Output of a DFT surrogate for real and hypothetical materials

[ML-r²SCAN with HSE06 band edges] LaGaTiO5 in C2/c, interstitial O, in the growth that favours it most (remark: further charges may be stable): defect formation energy E^f for a mid-gap Fermi level = 2.33 eV
[ML-r²SCAN+rVV10 with HSE06 band edges] NbS4 in C2/c, monoclinic, H_i center, in the growth that favours it most (remark: further charges may be stable): defect formation energy E^f for a mid-gap Fermi level = 0.79 eV
[ML-r²SCAN with HSE06 band edges] Sn(SeO3)2 in P21/c, F on O's site, in the growth that favours it most (remark: further charges may be stable): defect formation energy E^f for a mid-gap Fermi level = 0.81 eV
[ML-r²SCAN with HSE06 band edges] Lu2WO6 in P2/c, monoclinic, N_O center, in the growth that favours it most (remark: further charges may be stable): defect formation energy E^f for a mid-gap Fermi level = 2.03 eV
[an ML model of the study of a defect (r²SCAN+rVV10, against HSE06's band edges)] Tl3BiI6 in P21/c, monoclinic, H_i center (remark: further charges may be stable): defect formation energy for a midgap Fermi level, minimized over the allowed atomic chemical potentials = 1.77 eV
[ML-r²SCAN with HSE06 band edges] BaZn2(SbO4)2 in P21/c, monoclinic, N_O center, in the growth that favours it most (remark: further charges may be stable): defect formation energy E^f for a mid-gap Fermi level = 3.76 eV
[an ML model of the study of a defect (r²SCAN, against HSE06's band edges)] Ag2GeS3 in Cmc21, P on Ge's site (remark: further charges may be stable): defect formation energy for a midgap Fermi level, minimized over the allowed atomic chemical potentials = 0.63 eV
[ML-r²SCAN+rVV10 with HSE06 band edges] InSb in F-43m, cubic, S_Sb center, in the growth that favours it most (remark: further charges may be stable): defect formation energy E^f for a mid-gap Fermi level = 0.66 eV